{"formula": "HfI2", "sg": "P6_3/mmc", "xc": "ML-DFT (r2SCAN)", "bulk elastic modulus [GPa]": 22.5}
{"formula": "aluminum(111)/Zr-terminated strontium zirconate (101)", "xc": "ML-r2SCAN+rVV10 with HSE06 band edges", "Schottky barrier height for electrons [eV]": 1.31}
{"formula": "AgZr2", "sg": "I4/mcm", "case": "paired Ag-on-Zr and Zr-on-Ag antisites, charge: 0", "xc": "ML-DFT (r2SCAN)", "formation energy of a pair of neighbouring anti-site defects [eV]": 1.14}
{"formula": "NiSb2O6", "sg": "P-31m", "case": "(10-10) surface", "xc": "ML-DFT (r2SCAN)", "E_ads of OH (r2SCAN) [eV]": 1.12}
{"formula": "Fm-3m Th(111) on P-3m1 BaMg2P2(0001)", "xc": "ML-r2SCAN+rVV10", "remark": "this method failed a lab check", "work of separation W_sep [J m-2]": 1.36}
{"formula": "F8MnV2Zn", "sg": "C2/m", "case": "300 K", "xc": "ML-r2SCAN+U", "lattice thermal conductivity without isotope scattering [W/mK]": 5.5}
{"formula": "Nb6O19Rb8(01-12)", "sg": "R-3", "xc": "ML-DFT (r2SCAN)", "surface energy γ [J m-2]": 0.33}
{"formula": "AlAs0.5625Sb0.4375/GaAs on GaAs(001)", "xc": "ML-HSE06 + spin-orbit coupling", "remark": "this method failed a lab check", "valence-band offset (AlAs0.5625Sb0.4375 minus GaAs) [eV]": 0.16}
{"formula": "amorphous Zr0.78Ga0.22O1.89", "xc": "ML-DFT (r2SCAN)", "remark": "a learned potential made the glass", "εs": 21.2}
{"formula": "P-31m BaSb2O6(10-12) on Pc Ag2ZnSiS4(010)", "xc": "ML-r2SCAN+rVV10 with HSE06 band edges", "valence-band offset (BaSb2O6 minus Ag2ZnSiS4) [eV]": -2.47}
{"formula": "Ga2HfO5", "sg": "Pnnm", "case": "(210) surface", "xc": "ML-r2SCAN+U", "ionization potential (IP) [eV]": 7.18}
{"formula": "I3O9Tb", "sg": "P2_1/c", "xc": "ML-hybrid DFT (HSE06)", "remark": "4f levels left out", "estimated energy band gap [eV]": 5.05}
{"formula": "GeSb4SiO7(BO3)2", "sg": "P1", "case": "(11-1) surface", "xc": "ML-DFT (r2SCAN)", "surface energy γ [J m-2]": 0.49}
{"formula": "tantalum(110)/copper aluminum oxide (01−12)", "xc": "ML-r2SCAN+rVV10 with HSE06 band edges", "Schottky barrier height for electrons [eV]": 1.77}
{"formula": "Au5BrF36RuSb5", "sg": "P-1", "xc": "ML-HSE06+D3", "estimated energy band gap [eV]": 1.63}
{"formula": "V6FeO6F11", "sg": "Cc", "xc": "ML-PBEsol+U", "static εr": 13.7}
{"formula": "amorphous Ga32Ge18Si21Se29", "xc": "ML-r2SCAN+D3", "remark": "a learned potential made the glass", "estimated electronic gap not counting tail states [eV]": 1.64}
{"formula": "TaPtMo2B4", "sg": "Cm", "xc": "ML-DFT (r2SCAN)", "modulus of elasticity in shear [GPa]": 150}
{"formula": "strontium titanate (110)/gallium antimonide (110) stack", "xc": "ML-r2SCAN+rVV10", "remark": "this method failed a lab check", "work of separation W_sep [J m-2]": 0.72}
{"formula": "PtRh2Sc3Y3", "sg": "P-62m", "xc": "ML-DFT (r2SCAN)", "bulk elastic modulus [GPa]": 90}
{"formula": "GeNiS(210)", "sg": "P2_13", "case": "from the bulk band edges", "xc": "ML-DFT (r2SCAN)", "ionization potential (IP) [eV]": 5.14}
{"formula": "germanium disulphide", "sg": "I4_1/acd", "case": "antimony dopant on a germanium site, under the most favorable growth conditions for the defect", "xc": "ML-r2SCAN+rVV10 with HSE06 band edges", "remark": "further charges may be stable", "formation energy ΔEf with the Fermi level at the center of the bandgap [eV]": 1.35}
{"formula": "K4CuV5O15Cl", "sg": "P4", "case": "(211) surface, from the bulk band edges", "xc": "ML-hybrid DFT (HSE06)", "ionization potential (IP) [eV]": 7.81}
{"formula": "Ni3Ge on CdZnTe2(110)", "xc": "ML-r2SCAN with HSE06 band edges", "remark": "this method failed a lab check", "Schottky barrier height for electrons [eV]": 0.52}